A fitted model's guesses for real and hypothetical materials (not first-principles results):

Ag$_3$Mn$_4$ThS$_{12}$ (Im$\bar{3}$)
functional: ML-DFT (r2SCAN)
mean field temperature: 412 K

Y$_3$RhAgIn$_3$As (P$\bar{6}$)
functional: ML-DFT (r2SCAN)
absorption of a small sphere in water (700 to 1350 nm): 4.9 μm²/μm³